Surrogate-model predictions

At the surrogate hybrid DFT (HSE06) level, Fe_i migration in 3C-SiC (space group F-43m, no. 216) (1+ charge state) shows a migration barrier of 2.56 eV.